Rough figures, taken from calculations and perturbed at random.

For reference, the approximate r2SCAN migration barrier within the (0 0 1) plane for migration of the N interstitial in bulk 2H-tungsten(IV) sulfide (No. 194, charge state -1) is about 2.7 eV.
Method: approximate HSE06; property: migration barrier for 3D percolation; structure: migration of the Ti interstitial in germanium (Ge) (charge state +1, unpaired electrons: 3); value: 1.16 eV.
What does approximate r2SCAN give for the migration barrier for 3D percolation of V_{W}-mediated Al_{W} diffusion in wolfram (W)? 2.1 eV.
At the approximate HSE06 level, the migration barrier for 3D percolation for migration of the Zr interstitial in rutile germanium(IV) oxide (No. 136, charge state +4) (remark: In r2SCAN a form with the displaced host atom further from the guest, or the host further rearranged, lies up to 0.6 eV below the lowest compact form) is 1.91 eV.
For migration of the Fe interstitial in garnet Y3Al5O12 (No. 230, charge state +3, unpaired electrons: 5), we find the approximate r2SCAN migration barrier for 3D percolation to be 1.2 eV.
Our approximate r2SCAN estimate of the E_m along [1 0 0] for migration of the Sn interstitial in polar orthorhombic hafnium(IV) oxide (No. 29, charge state 0) is 1.23 eV.
Evaluating the migration barrier within the (0 0 1) plane for migration of the Ag interstitial in tetragonal tin(II) oxide (No. 129, charge state +1) with approximate HSE06 gives 0.6 eV.
